Surrogate-model predictions

According to estimated r2SCAN+rVV10, LaCuO3(10-14) with a cobalt digermanide (201) overlayer has a work per unit area to separate the interface into two free surfaces of 2.1 J/m².